Approximate values: calculated results with some random noise added.

Based on approximate r2SCAN meta-GGA, the transition level ε(2-/3-) measured from the VBM for N on O's site next to a vacancy of O in monoclinic HfO2 (P21/c) (remark: at or just beyond a band edge in HSE06) is estimated at 4.89 eV.
In this work, the transition level ε(-/2-) measured from the VBM for N on O's site next to Zr on Al's site in α-Al2O3 (R-3c) at the approximate HSE06 hybrid DFT level is about 8.11 eV.
With exchange and correlation described by approximate r2SCAN meta-GGA, the transition level ε(-/2-) measured from the VBM for the (Y_Hf + Y_Hf) complex in monoclinic HfO2 (P21/c) is about 0.25 eV.
For the (Sc_Si + H_i) complex in 4H-SiC (P63mc), approximate HSE06 hybrid DFT gives the transition level ε(0/2-) measured from the VBM as about 2.9 eV.
System: the (N_O + Si_Y) complex in cubic Y2O3; functional: approximate HSE06 hybrid DFT; transition level ε(4+/3+) measured from the VBM: about 1.97 eV.
With exchange and correlation described by approximate PBE0, the transition level ε(+/0) measured from the VBM for F on O's site next to a vacancy of O in cubic Sc2O3 (Ia-3) is 5.32 eV.
For the transition level ε(-/2-) measured from the VBM for the (N_Te + V_Zn) complex in ZnTe (remark: N_Te–v_Zn can rearrange into a lower defect), the approximate HSE06 hybrid DFT value is 0.2 eV.
Our approximate PBE0 estimate of the transition level ε(5+/4+) measured from the VBM for the (Ca_Al + N_O) complex in sapphire (Al2O3) (remark: Ca_Al–N_O(+5) may not be converged; Ca_Al–N_O(+4) can rearrange into a lower defect; Ca_Al–N_O(+4) may not be converged; the host may rearrange around Ca_Al–N_O(+4)) is 0.7 eV.
With the approximate PBE0 functional, the transition level ε(+/0) measured from the VBM for the (Al_Hf + Ti_Hf) complex in baddeleyite-type HfO2 (remark: the host may rearrange around Al_Hf–Ti_Hf(+1)) works out to 1.20 eV.
The predicted transition level ε(0/-) measured from the VBM for the (C_N + Sc_Al) complex in AlN, using approximate r2SCAN meta-GGA, is 1.6 eV.
For S on C's site next to interstitial H in C (Fd-3m), the transition level ε(+/0) measured from the VBM expected from approximate r2SCAN meta-GGA is about 2.89 eV.
For the (B_C + B_C) complex in 4H-SiC, the transition level ε(0/-) measured from the VBM at the approximate r2SCAN meta-GGA level of theory is about 1.09 eV.
Approximate r2SCAN meta-GGA | the (Ca_Al + V_Al) complex in AlN (remark: Ca_Al–v_Al(+2) can rearrange into a lower defect; the host may rearrange around Ca_Al–v_Al(+2); Ca_Al–v_Al(+1) can rearrange into a lower defect; the host may rearrange around Ca_Al–v_Al(+1); Ca_Al–v_Al can rearrange into a lower defect) | transition level ε(2+/+) measured from the VBM | 0.47 eV
For reference, the approximate r2SCAN meta-GGA transition level ε(+/0) measured from the VBM for the (C_i + H_i) complex in 4H-SiC is 0.84 eV.
The entry for the (V_Mo + H_i) complex in molybdenite (MoS2) (P63/mmc) records the approximate r2SCAN meta-GGA transition level ε(0/-) measured from the VBM as -0.34 eV.
